A fitted model's guesses for known or invented materials.

Calculations on PbZr0.25Sn0.75O3/NaSbO3 on LaScO3(001) with an ML model of a dielectric-dependent hybrid+SOC (remark: this method failed a lab check) yield a conduction band discontinuity ΔEc (positive if higher in NaSbO3) of -1.90 eV.
Calculations on a Sr0.5Ca0.5Zr0.75Hf0.25O3/SrHf0.25Sn0.75O3 heterostructure grown on SrSnO3(001) with an ML model of a dielectric-dependent hybrid+SOC (remark: this method failed a lab check) yield a conduction band discontinuity ΔEc (positive if higher in SrHf0.25Sn0.75O3) of -0.86 eV.
Calculations on a film of fcc Pd(111) on cubic BaZrO3(110), coincidence cell 2 with ML-r²SCAN+rVV10 with HSE06 band edges (remark: this method failed a lab check) yield an n-type SBH of 1.72 eV.
With an ML model of the study of adsorption in HSE06+D4 (starting from r²SCAN+rVV10's structures), we obtain for an Al3SiCN3(100) slab [Pmn21, orthorhombic] an energy change on oxygen adsorption using the HSE06 hybrid functional with Grimme's D4 dispersion of 0.26 eV.
With ML-r²SCAN+rVV10, we obtain for the (130) surface of Fe2Pd3Pt [Cmmm] a work function φ of 4.73 eV.
With ML-PBEsol, we obtain for Ti3Tc2Cd [P4/mmm, tetragonal] an intrinsic resistivity at 300 K of 20.0 μΩ·cm.
With ML-r²SCAN, quasi-harmonic to first order, we obtain for TiBe2Cd6Ga3Cu9 [Pm, monoclinic] an αV/3 at 300 K (r2SCAN) of 18.5 ppm/K.
Calculations on the BeTe(110)/ScNi2 interface with ML-r²SCAN with HSE06 band edges (remark: this method failed a lab check) yield an n-type SBH of 1.44 eV.
Calculations on rhombohedral Ba3W2O9(01-12) on cubic RbCl(110) with ML-r²SCAN+rVV10 with HSE06 band edges yield a valence band discontinuity ΔEv (positive if higher in Ba3W2O9) of 0.44 eV.
With ML-r2SCAN, we obtain for the (111) surface of VW2B [Cmcm] a work function φ of 4.80 eV.
Calculations on non-crystalline indium-germanium-sulfur (17 at.% In, 35 at.% Ge and 48 at.% S) with ML-r2SCAN (remark: a learned potential made the glass) yield a zero-frequency dielectric constant of 22.9.
Calculations on As_Si in osmium sesquisilicide [Pbcn, orthorhombic] with ML-HSE06 (remark: further charges may be stable) yield an E(0/-) - E_VBM of 1.41 eV.